ML-r2SCAN with HSE06 band edges predicts that the GaN (000-1)/Ti₅Si₃ interface (remark: this method failed a lab check) has a Schottky barrier Φ_n of 0.8 eV.

ML-r2SCAN+rVV10 with HSE06 band edges predicts that a cubic ZrO₂ (110)/Sr₂Ta₂O₇ (010) heterostructure has a valence band offset of ZrO₂ with respect to Sr₂Ta₂O₇ of 1.2 eV.

ML-r2SCAN+rVV10 with HSE06 band edges gives a Dy (10-10)/hexagonal Si₃N₄ (0001) Schottky contact (remark: this method failed a lab check; 4f levels left out) a Schottky barrier Φ_n of 3.5 eV.

ML-DFT-r2SCAN predicts that the (114) surface of CaHfRh2 (P4/mmm) has a WF of 3.1 eV.

ML-r2SCAN+rVV10 predicts that the interface between Fe (110) and B-terminated ZrB₂ (0001) (aluminium diboride structure) (remark: this method failed a lab check) has a work of separation of 5.7 J/m².

ML-HSE06 with spin–orbit coupling gives the In₀.₆₂₅Al₀.₃₇₅As₀.₃₇₅P₀.₆₂₅/GaAs interface (substrate: GaAs(001)) (remark: this method failed a lab check) a valence band offset of In₀.₆₂₅Al₀.₃₇₅As₀.₃₇₅P₀.₆₂₅ with respect to GaAs of -0.3 eV.

ML-r2SCAN with HSE06 band edges predicts that Nb on Ti's site in Sr2TiO3F2 (P4/nmm) (remark: further charges may be stable) has a (-1/0) thermodynamic transition level above the valence band edge of 4.0 eV.

ML-r2SCAN with HSE06 band edges gives a chlorine-for-oxygen substitution in majindeite (Mg₂Mo₃O₈) (at the allowed chemical potentials that minimize its formation energy) (remark: further charges may be stable) a ΔH_f (E_F = E_VBM + E_g/2) of 0.8 eV.